These calculated values have been blurred a little, so none is exact

Compound, Symmetry, System, Theory, Remark, Result
InGaZnO4, P2/m, "one Sn atom in place of a host In atom immediately neighbouring Li at a site normally held by Zn, an ordered alloy", approximate HSE06, -, Fermi-level-dependent binding energy at mid-gap 0.25 eV
monoclinic HfO2, P21/c, Si occupying one Hf site as a nearest neighbour of Y on the Hf sublattice, approximate HSE06, the host may rearrange around Y_Hf(+1), binding energy (attraction positive) for Si_Hf(+1) + Y_Hf(+1) → Si_Hf–Y_Hf(+2) 0.52 eV
theta-Al2O3, -, H interstitial and a single H interstitial side by side, approximate HSE06, -, binding energy of the pair in charge state -2 0.38 eV
cubic GaAs, -, one H atom in an interstitial position as a nearest neighbour of Cu substituting for Ga, approximate HSE06, -, binding energy (positive if they attract) (Fermi level at the valence band's top) 0.84 eV
β-Ga2O3, -, fluorine atom occupying an oxygen site paired with an In_Ga substitution, approximate HSE06, -, binding energy (positive if they attract) (between neutral defects) -0.18 eV
bixbyite Y2O3, -, Si_Y substitution paired with a vacant O site, approximate HSE06, -, binding energy (positive if they attract) (Si_Y(-1) + v_O(0) → Si_Y–v_O(-1)) 0.83 eV